Q: What does ML-HSE06 give for O9Sb2Sr3Zn (space group P212121, No. 19)?
A: The estimated Eg is 3.67 eV.

Q: What does ML-r2SCAN give for AgBe2AlF8 (space group R-3m)?
A: The estimated Eg is 3.89 eV.